| formula | method | remark | gravimetric density [g/cc] |
|---|---|---|---|
| amorphous Fe71P17C12 | ML-r²SCAN | a learned potential made the glass | 6.97 |
| amorphous Ni43Si27Zr30 | ML-r²SCAN | a learned potential made the glass | 6.84 |
| a-BaZrHfON (20.5 at.% Ba, 17.4 at.% Zr, 6.7 at.% Hf, 29.4 at.% O and 26.1 at.% N) | ML-r2SCAN+rVV10 | a learned potential made the glass | 5.81 |
| amorphous lanthanum magnesium oxide (Mg/(La+Mg) = 0.07) | ML-r2SCAN+rVV10 | a learned potential made the glass | 6.09 |